Surrogate-model predictions

surrogate HSE06 hybrid DFT predicts that a germanium substitutional on silicon neighboring a magnesium substitutional on carbon in beta-silicon carbide has a pair binding energy for Ge_Si⁰ + Mg_C³⁺ -> (Ge_Si–Mg_C)³⁺ (positive = bound) of 0.31 eV.
estimated HSE06 hybrid DFT predicts that an arsenic substitutional on yttrium neighboring a cadmium substitutional on yttrium in C-type yttrium oxide has a pair binding energy for As_Y⁰ + Cd_Y⁻ -> (As_Y–Cd_Y)⁻ (positive = bound) of 0.37 eV.
estimated HSE06 hybrid DFT predicts that a boron substitutional on indium neighboring a lithium substitutional on indium in indium phosphide has a pair binding energy for B_In⁰ + Li_In⁰ -> (B_In–Li_In)⁰ (positive = bound) of 0.23 eV.
ML-HSE06 hybrid DFT predicts that Al on C's site next to interstitial K in C (Fd-3m) has a pair binding energy for n-type limit, EF = Ec (positive = bound) of 1.25 eV.
surrogate HSE06 hybrid DFT gives a missing gallium atom neighboring a lithium interstitial in beta-gallium oxide a pair binding energy for n-type limit, EF = Ec (positive = bound) of 2.84 eV.
ML-predicted HSE06 hybrid DFT predicts that an iron interstitial neighboring a hydrogen interstitial in bixbyite indium oxide (Ia-3, cubic) has a pair binding energy for neutral pair from neutral constituents (positive = bound) of 0.28 eV.
ML-estimated HSE06 hybrid DFT gives a sodium substitutional on aluminum neighboring a sodium substitutional on aluminum in aluminum nitride a pair binding energy for neutral pair from neutral constituents (positive = bound) of 1.1 eV.
estimated HSE06 hybrid DFT predicts that interstitial Fe next to interstitial vanadium (V, which isn't a vacancy) in diamond cubic Si (Fd-3m) has a pair binding energy for n-type limit, EF = Ec (positive = bound) of 0.74 eV.
ML-estimated HSE06 hybrid DFT gives a selenium substitutional on oxygen neighboring an yttrium substitutional on hafnium in monoclinic hafnium oxide a pair binding energy for neutral pair from neutral constituents (positive = bound) of 1.63 eV.
ML-estimated HSE06 hybrid DFT gives a tellurium substitutional on nitrogen neighboring an yttrium substitutional on gallium in gallium nitride a pair binding energy for Te_N²⁺ + Y_Ga⁰ -> (Te_N–Y_Ga)²⁺ (positive = bound) of 0.17 eV.
estimated HSE06 hybrid DFT gives a silver substitutional on titanium neighboring a niobium substitutional on titanium in anatase titanium dioxide (I41/amd, tetragonal) a pair binding energy for Ag_Ti⁺ + Nb_Ti⁺ -> (Ag_Ti–Nb_Ti)²⁺ (positive = bound) of 0.03 eV.
ML-predicted HSE06 hybrid DFT gives a copper substitutional on zirconium neighboring an yttrium substitutional on zirconium in monoclinic zirconia a pair binding energy for Cu_Zr⁻ + Y_Zr⁻ -> (Cu_Zr–Y_Zr)²⁻ (positive = bound) of 0.23 eV.